Machine-learning estimates, not calculations

Compound & Theory & Remark & Result \\
\hline
hexagonal C(0001) covered by fcc Cu(100) & ML-r²SCAN+rVV10 & - & interface separation energy 0.45 J m⁻² \\
P63/mmc Ta2AlC(0001) on Pm-3m Ti3InN(111) & ML-r²SCAN+rVV10 & - & interface separation energy 5.28 J m⁻² \\
cubic HfO$_{2}$(110) covered by tetragonal CaHCl(001) & ML-r²SCAN+rVV10 & - & interface separation energy 0.37 J m⁻² \\
diamond-structured C(111)/Rh(111) interface & ML-r²SCAN+rVV10 & this method failed its lab check & work of interfacial separation per unit area 2.71 J m⁻² \\
F-43m VFeSb(100) on Pnma LaAsTe(001) & ML-r²SCAN+rVV10 & - & interface separation energy 1.77 J m⁻² \\
cubic TaN(100) covered by hexagonal Nb$_{2}$AlC(0001) & ML-r²SCAN+rVV10 & - & interface separation energy 3.95 J m⁻² \\
tetragonal CaO$_{2}$(001) covered by D022 NbGa$_{3}$(101) & ML-r²SCAN+rVV10 & this method failed a lab check: work of separation & interface separation energy 5.17 J m⁻² \\
P4/mmm Sr2Nb5O9(001) on Pm-3m HfRu(100) & ML-r²SCAN+rVV10 & - & interface separation energy 2.48 J m⁻² \\
Cmcm VB(111) on Pm-3m ScAl3(110) & ML-r²SCAN+rVV10 & - & interface separation energy 3.07 J m⁻² \\
P-6m2 WC(10-11) on Pnma Mg2SiO4(100) & ML-r²SCAN+rVV10 & this method failed a lab check: work of separation & interface separation energy 1.3 J m⁻² \\
orthorhombic Pb$_{2}$OClF(010) covered by tetragonal Sr$_{2}$Nb$_{5}$O$_{9}$(001) & ML-r²SCAN+rVV10 & this method failed a lab check: work of separation & interface separation energy 0.8 J m⁻² \\
Pm-3m CoAl(110) on P63/m Si3N4(10-10) & ML-r²SCAN+rVV10 & this method failed a lab check: work of separation & interface separation energy 2.62 J m⁻² \\
monoclinic ZrO$_{2}$(11-1) covered by B2 VTc(110) & ML-r²SCAN+rVV10 & this method failed a lab check: work of separation & interface separation energy 2.18 J m⁻² \\
P21/m TaS3(10-2) on I4/mmm Ba2HfS4(001) & ML-r²SCAN+rVV10 & this method failed a lab check: work of separation & interface separation energy 0.3 J m⁻² \\
orthorhombic PbO(100) covered by orthorhombic HfSi$_{2}$(001) & ML-r²SCAN+rVV10 & this method failed a lab check: work of separation & interface separation energy 0.51 J m⁻² \\
cubic LaS(100) covered by C15 NdMg$_{2}$(100) & ML-r²SCAN+rVV10 & - & interface separation energy 1.26 J m⁻² \\
trigonal MgCl$_{2}$(0001) covered by trigonal Li$_{2}$CeP$_{2}$(0001) & ML-r²SCAN+rVV10 & - & interface separation energy 0.21 J m⁻² \\
trigonal BaMg$_{2}$P$_{2}$(0001) covered by rhombohedral Bi(0001) & ML-r²SCAN+rVV10 & this method failed a lab check: work of separation & interface separation energy 0.54 J m⁻² \\
Pm-3n Nb3Sn(110) on P4/nmm ZrSiSe(001) & ML-r²SCAN+rVV10 & - & interface separation energy 1.89 J m⁻² \\
tetragonal NbPd$_{3}$(001) covered by hexagonal LaZn$_{5}$(10-10) & ML-r²SCAN+rVV10 & - & interface separation energy 3.45 J m⁻² \\
monoclinic SrSiO$_{3}$(11-1) covered by tetragonal ZrO$_{2}$(001) & ML-r²SCAN+rVV10 & - & interface separation energy 1 J m⁻² \\
orthorhombic K$_{2}$S$_{3}$(100) covered by cubic ScAl$_{3}$(110) & ML-r²SCAN+rVV10 & this method failed a lab check: work of separation & interface separation energy 1.84 J m⁻² \\
L12 ScRh$_{3}$(111) covered by fcc Cu(111) & ML-r²SCAN+rVV10 & - & interface separation energy 3.58 J m⁻² \\
cubic FeSi(100) covered by B2 PrMg(100) & ML-r²SCAN+rVV10 & this method failed a lab check: work of separation & interface separation energy 3.14 J m⁻² \\
cubic MgS(100) covered by cubic BN(100) & ML-r²SCAN+rVV10 & - & interface separation energy 2.12 J m⁻² \\
monoclinic V$_{2}$O$_{5}$(001) covered by wurtzite CuI(10-10) & ML-r²SCAN+rVV10 & - & interface separation energy 0.35 J m⁻² \\
orthorhombic Ta$_{5}$B$_{6}$(010) covered by monoclinic TaTe$_{2}$(20-1) & ML-r²SCAN+rVV10 & - & interface separation energy 1.13 J m⁻² \\
hexagonal TaSi$_{2}$(0001) covered by cubic ScPt$_{3}$(100) & ML-r²SCAN+rVV10 & - & interface separation energy 4.67 J m⁻² \\
CrB-type NiB(010) covered by cubic TiW(110) [bcc (110)] & ML-r²SCAN+rVV10 & - & interface separation energy 4.37 J m⁻² \\
MgTiO$_{3}$(10−14)/Mg(0001) interface & ML-r²SCAN+rVV10 & this method failed a lab check: a work of adhesion's change between two substrates & work of interfacial separation per unit area 0.9 J m⁻² \\
Cm ScAl3N4(010) [wurtzite (11-20)] on Pnma LaInO3(110) & ML-r²SCAN+rVV10 & - & interface separation energy 2.35 J m⁻² \\
orthorhombic Na$_{2}$PtO$_{2}$(011) covered by hexagonal BeO(10-10) & ML-r²SCAN+rVV10 & - & interface separation energy 0.73 J m⁻² \\